The numbers that follow are not calculations or measurements: all are machine-learned estimates of what the specified method would give. Some random noise has been added.

Method: ML-predicted HSE06; property: binding energy (energy released when two neutral defects form a neutral pair); structure: one Si atom in place of a host Zn atom and Ru at an interstitial site in adjacent positions in the ZnSe lattice; value: about 1.4 eV.
For HfSiO4 with one Bi atom in place of a host O atom sitting right next to interstitial Pt, we find the ML-predicted HSE06 defect binding energy (pair and separate parts all uncharged, positive means bound) to be 6.3 eV.
What does ML-predicted HSE06 give for the neutral-pair binding energy (positive when the pair is more stable than its separate neutral parts) of the nearest-neighbour pair of a single Br atom replacing S and one Zr atom in place of a host Mo atom in monolayer MoS2? 2.3 eV.
As for the 1NN complex of a single Pd interstitial with substitutional Sc on the Cu site in Cu2O (Pn-3m), the neutral-pair binding energy (positive when the pair is more stable than its separate neutral parts) with ML-predicted HSE06 comes out at 1.6 eV.
Within ML-predicted HSE06, the binding energy for the Bi_O substitutional defect paired with an interstitial Ti atom at nearest-neighbour distance in SnO (remark: all defects neutral) comes to about 0.5 eV.
Checked the ML-predicted HSE06 association energy (energy released on pairing, with all species neutral) for a single Ag atom replacing Al paired with the Mn-on-La substitution at nearest-neighbour distance in LaAlO3 and got about 1.0 eV.
The defect-pair binding energy (all species neutral, positive for attraction) for the first-neighbour pair formed by Ca on the La sublattice and a vacant La site in La2O3 (P-3m1), according to ML-predicted HSE06, is -0.5 eV.
Q: What is the ML-predicted HSE06 defect-pair binding energy (all species neutral, positive for attraction) for Cl on the O sublattice and an empty Zr lattice site side by side in zircon, ZrSiO4? A: 7.0 eV.
The pair binding energy (energy of the isolated neutral defects minus that of the neutral pair) for the centre in monoclinic HfO2 resulting from the capture of the Ni interstitial by a vacant O site, according to ML-predicted HSE06, is 2.0 eV.
